Surrogate-model predictions

[estimated HSE06] zinc-blende GaAs, Hf on Ga's site next to In on Ga's site: pair binding energy for a Fermi level at the valence band's top = 0.01 eV
[surrogate HSE] 4H-SiC (P63mc), Al on the C site complexed with an interstitial vanadium atom: association energy ((Al_C–vanadium_i) (q = 0) from Al_C (q = -1) + vanadium_i (q = +1), energy cost of separating the pair) = 1.32 eV
[ML-predicted HSE06] wurtzite GaN, N on Ga's site next to interstitial Be: complex binding energy for total charge +1 = 3.43 eV
[ML-estimated HSE06] corundum (Al2O3), Ga_Al-Sn_Al pair: binding energy for Ga_Al(0) + Sn_Al(-1) → Ga_Al–Sn_Al(-1) = 0.14 eV
[ML-estimated HSE06] wurtzite ZnO, Ge occupying one Zn site in the first coordination shell of substitutional Ge on the Zn site (remark: shallow levels aren't counted): transition level above valence band (+4/+2) = 1.39 eV
[ML-predicted r2SCAN] La2O3, interstitial Br atoms carrying total charge +1, hexagonal: migration barrier = 1.07 eV
[ML-HSE06] HfZrO4 (Pc), nearest-neighbour configuration of the O monovacancy and a single Sr atom replacing Zr, an ordered alloy: stabilization energy of the pair in Sr_Zr(-2) + v_O(+2) → Sr_Zr–v_O(0) = 1.77 eV
[ML-HSE06] diamond cubic Si (Fd-3m), Pt substituting for Si next to a single Pd atom replacing Si: binding energy (positive if they attract) (Pd_Si(+1) + Pt_Si(+1) → Pd_Si–Pt_Si(+2)) = 0.8 eV